ML estimates.

| formula | method | remark | CBM of Sn relative to Si₀.₆₈₇₅Ge₀.₃₁₂₅ [eV] |
|---|---|---|---|
| Si₀.₆₈₇₅Ge₀.₃₁₂₅/Sn interface on Ge(001) | ML-HSE06 + SOC | this method failed a lab check | 0.5 |